{"compound": "Re(0001) on TaSi2(0001) (C40 structure)", "method": "ML-r2SCAN+rVV10", "remark": "this method failed a lab check", "work of separation [J/m2]": 5.3}
{"compound": "Ca (111) on BaO-terminated BaSnO3 (001)", "method": "ML-r2SCAN+rVV10", "remark": "this method failed a lab check", "work of separation [J/m2]": 1.1}
{"compound": "Ru (0001) on CoSi2 (111)", "method": "ML-r2SCAN+rVV10", "remark": "this method failed a lab check", "work of separation [J/m2]": 4.5}
{"compound": "Li (110) on Y2Si2O7 (111)", "method": "ML-r2SCAN+rVV10", "remark": "this method failed a lab check", "work of separation [J/m2]": 1.0}